Values estimated by a neural network for real and hypothetical materials (not simulated directly):

According to ML-r²SCAN and HSE06, Bi$_2$MoO$_6$ [No. 121] has a static dielectric constant of 37.5.

At the ML-r²SCAN level, FeAu$_5$O$_9$ [No. 62] shows a static dielectric constant of 10.7.

According to ML-r²SCAN, BaMnF4 [Cmc21] has a static dielectric constant of 12.0.

According to ML-r²SCAN, RbInS2 [R-3m] has a static dielectric constant of 12.2.